Neural-network predictions for real and hypothetical materials

ML-r2SCAN gives the Th-Cd-Ni compound ThCdNi₄ (F4̄3m, #216) a G-modulus of 60 GPa. ML-r2SCAN+U predicts that Ni₉Fe₄Nb₃Sr₆O₃₀ (P1̄, #2) has a G-modulus of 65 GPa. ML-r2SCAN gives the Mg-Ru-Pd-Sn compound MgRuPdSn (F4̄3m, #216) a G-modulus of 58 GPa. ML-r2SCAN gives the La-Tl compound La₃Tl₅ (P312, #149) a G-modulus of 22 GPa. ML-LDA predicts that scandium indium phosphide (ScIn₃P₄) (P6₃mc, #186) has a G-modulus of 22 GPa. ML-r2SCAN gives FeCrVS4 (Cm) a G-modulus of 50 GPa. ML-r2SCAN predicts that CeTi₃NbZn₃Ge₂Ir₄ (P1, #1) has a G-modulus of 67 GPa. ML-r2SCAN+rVV10 predicts that Bi₃Zn₄Be₂Na₃Se₁₂ (I4̄, #82) has a G-modulus of 15 GPa. ML-r2SCAN predicts that the Sr-Ir-Sn compound SrIrSn₂ (Cmcm, #63) has a G-modulus of 35 GPa. ML-r2SCAN+rVV10 gives BiPOF₆ (P1̄, #2) a G-modulus of 20 GPa. ML-r2SCAN+rVV10 predicts that SnN₁₈ (Pnma, #62) has a G-modulus of 7 GPa. ML-r2SCAN gives CaNiGe2Sb4O16 (Cc) a G-modulus of 89 GPa. ML-r2SCAN+rVV10 gives Pd2SnTe3 (P-1) a G-modulus of 22 GPa. ML-r2SCAN+U gives potassium uranium molybdenum oxide (K₂UMoO₆) (I4/mmm, #139) a G-modulus of 79 GPa. ML-r2SCAN gives the Mg-Rh-Cu compound Mg₃Rh₂Cu (R3̄c, #167) a G-modulus of 50 GPa. ML-r2SCAN predicts that LaCe2Hf6N9 (C2/m) has a G-modulus of 140 GPa.